Surrogate-model predictions for materials that may not exist (not calculations):

[an ML model of the study of adsorption in HSE06+D4 (starting from r²SCAN's structures)] tetragonal TiGeBi (P4/nmm, no. 129), (001)-oriented surface: HSE06+D4 adsorption energy of hydrogen = -0.10 eV
[an ML model of the study of adsorption in HSE06 (starting from r²SCAN's structures)] hexagonal MgTaN2 (P6_3/mmc, no. 194), (10-10)-oriented surface: HSE06 adsorption energy of H = -1.02 eV
[ML-DFT (r2SCAN)] orthorhombic Mg2Ag3Au3 (Immm, no. 71), (101)-oriented surface: E_ads of CO (r2SCAN) = -0.48 eV
[ML-DFT (r2SCAN)] Ho3SnN (Pm-3m), (111) surface: E_ads(N) from r2SCAN = -2.55 eV
[ML-DFT (r2SCAN)] tetragonal IrY2 (I4/mcm, no. 140), (110)-oriented surface: E_ads of OOH (r2SCAN) = 1.13 eV
[an ML model of the study of adsorption in HSE06 (starting from r²SCAN's structures)] Ti2TaAu (P4/mmm), (001) surface: HSE06 adsorption energy of H = -0.96 eV
[ML-DFT (r2SCAN)] Mg2AuGa3 (Pmm2), (110) surface: E_ads(S) from r2SCAN = -1.53 eV
[ML-RPBE] monoclinic Rb2ScPuS4 (P2/m, no. 10), (12-1)-oriented surface: RPBE adsorption energy of N = 1.51 eV
[an ML model of the study of adsorption in HSE06 (starting from r²SCAN's structures)] tetragonal Mo3MnC (P4/nmm, no. 129), (001)-oriented surface: HSE06 adsorption energy of H = -0.48 eV
[an ML model of the study of adsorption in HSE06+D4 (starting from r²SCAN+rVV10's structures)] hexagonal LaIn4Sn2Rh2 (P6_422, no. 181), (11-21)-oriented surface: HSE06+D4 adsorption energy of hydrogen = -0.46 eV
[ML-RPBE] tetragonal Zr2NbSi2 (P4/mbm, no. 127), (310)-oriented surface: RPBE adsorption energy of H = -1.19 eV
[an ML model of the study of adsorption in HSE06 (starting from r²SCAN's structures)] Mn2IrPt (P4/mmm), (110) surface: CO adsorption energy (HSE06) = -2.09 eV
[an ML model of the study of adsorption in HSE06+D4 (starting from r²SCAN's structures)] orthorhombic LiBe2BO4 (Pmn2_1, no. 31), (010)-oriented surface: HSE06+D4 adsorption energy of fluorine = 1.44 eV
[ML-RPBE] tetragonal MnFe2Pt9 (P4/mmm, no. 123), (115)-oriented surface: RPBE adsorption energy of H = -0.39 eV
[ML-RPBE] orthorhombic LaPdTe2 (Cmcm, no. 63), (010)-oriented surface: RPBE adsorption energy of H = 0.46 eV
[an ML model of the study of adsorption in HSE06 (starting from r²SCAN's structures)] monoclinic ZnIn2SiP4 (Pc, no. 7), (010)-oriented surface: HSE06 adsorption energy of F = -0.05 eV